Estimates, from a fitted model

# ML-estimated Young modulus [gigapascals]; ML-estimated rigidity [GPa]; ML-estimated thermal conductivity [W/m·K]; ML-estimated highest phonon frequency [cm-1]
MnNiSn: 113, 43.6, 24.5, 236
TaTiV (space group Im-3m): 105, 39.7, 15.7, 290
Pr₂BiO: 80, 30.1, 6.7, 311
V₄ZrC₄N (space group Fm-3m): 409, 171, 19.6, 778
INMo: 84, 33.2, 13.2, 794
Gd₂SiPd₂: 90, 32.9, 9.8, 268
Sm₂Ir₂S₇: 133, 53, 3.79, 381
La₂MgPd₉: 133, 48.4, 31.9, 238
SmGaNi: 90, 33.4, 9.8, 219
P0.62Se2.38: 20.7, 8.1, 1.69, 445
Er₀.₆₆₇Yb₀.₆₆₇Gd₀.₆₃₃₇La₀.₀₃₃₄Si₂O₇: 176, 64, 3.71, 1054
ZrNbTaTiVC₅: 463, 192, 15.6, 725
Eu₂Te₃: 48.4, 19.1, 1.39, 138
Eu₂S₃: 85, 33.7, 1.92, 283
CMo₀.₂₆Ti₀.₇₄: 489, 206, 26.7, 695
LaNd6InSi6O24: 155, 60, 1.74, 977
Ce₀.₈₅La₀.₁₅CrGe₃: 132, 53, 1.89, 290
Sn₂Mo: 166, 66, 6.6, 237
SnCN₂: 59, 24.0, 7.2, 2024
CeBr₂: 28.5, 11.0, 1.45, 180
B₁.₄C₀.₆Pt: 261, 103, 26.2, 1366
Ni₂C: 189, 72, 26.5, 740
BaIn₁₀Pb₃S₁₉: 63, 25.4, 0.83, 335
NbCu₂: 202, 74, 56, 250